Machine-learning estimates (not first-principles results):

Na2SrMgP2O8 in P-3, calculated at 300 K | ML-DFT (r2SCAN) | phonon thermal conductivity of the isotopically pure crystal 1.87 W/mK